Estimates, from a fitted model

Columns: ML-estimated formation enthalpy [eV/atom]; ML-estimated thermal conductivity [W/(m K)]; ML-estimated bulk modulus [GPa]
Ce$_{0.49}$Nd$_{0.51}$O$_{1.9}$ (No. 225), -3.75 7.2 180
PrSi$_{3}$, -0.50 17 80
ordered NaSe$_{0.5}$S$_{1.5}$, -0.72 1.0 21
Na2Cd2S3, -0.97 1.6 36
ZrMoO$_{4}$, -2.86 5.2 210
FeIn$_{2}$O$_{4}$, -1.79 7.4 160
ScB$_{3}$H$_{12}$, -0.18 5.0 14
Zr2I9Cl, -1.01 0.59 9
CeSn$_{2}$O$_{6}$, -2.53 8 160
Na3Fe2H2F9, -2.51 1.6 47
Fd-3m PrHo2, -0.07 8 38
Zn$_{2}$SeO$_{5}$, -1.36 2.7 67
HfMg2, -0.01 24 64
Na$_{3}$Mg$_{9}$SbP$_{6}$, -0.75 2.9 46
K$_{2}$MoBr$_{6}$, -1.32 0.78 15
Ge$_{3}$P$_{4}$, -0.09 9 52
VNi$_{12}$, -0.06 36 200
nickel monoiodide (NiI), -0.23 13 29
OsSi$_{3}$, -0.18 21 190
Ta$_{2}$P (No. 189), -0.76 14 230
SrZr2, 0.04 13 41
ScAsSe$_{3}$, -0.99 1.7 35
CsMg, 0.05 3.7 6.1
Tb5Sb3, -1.14 5.3 69
AlV$_{4}$Se$_{8}$, -0.92 2.0 90
CuH$_{6}$SeO$_{7}$, -0.96 2.1 32
Ba$_{2}$BrN (No. 166), -1.52 1.2 41
CsYS$_{2}$, -2.17 2.3 46
Ba$_{2}$MoO$_{5}$, -2.80 1.6 64
SrZr$_{2}$O$_{5}$, -3.70 3.3 150
P$_{2}$Cu$_{3}$, -0.14 21 110
Sr3MoO6, -2.85 1.9 110